Calculated results with some random noise added

approximate HSE06 gives C on As's site next to Ga on As's site in zinc-blende GaAs a ε(-1/-2) above the valence band maximum of 0.81 eV.